Surrogate-model predictions

estimated HSE06 run on α-tin(II) oxide in P4/nmm, no. 129, (Ta_Sn + Ga_Sn) complex finished: binding energy (Ga_Sn^{-1} + Ta_Sn^{+1} → (Ga_Sn-Ta_Sn)^{0}, isolated defects minus complex) = 0.31 eV